{"formula": "Sr2BiV3O11", "sg": "P-1", "xc": "ML-HSE", "ion-clamped dielectric constant": 3.88}
{"formula": "KUVO6", "sg": "P21/c", "case": "(20-1) surface, from the bulk band edges", "xc": "ML-r²SCAN", "ionization potential [eV]": 7.05}